Estimates, from a fitted model

# ML-estimated Debye temperature [K]; ML-estimated volume modulus [GPa]
Ge2O6Zr: 670 223
AlCo0.52Ir0.48: 470 208
CoNbRuSi: 350 230
CeRh4Sb12: 260 94
As4BeSi2Zn: 400 81
LaCoBi: 200 64
I4mm Al3CeIn: 310 74
NiV2: 440 202
AgGeSm: 310 89
Mg0.85Rh4Mo10.2Ni1.8: 390 260
BaBi2Zr6: 210 75
HfLaSeTiV: 230 83
Ba5Bi5Mn4: 160 32.1
C10ErNb2: 570 171
Zr2Ni0.12Fe0.88: 250 106
Eu0.92Yb0.08: 120 12.2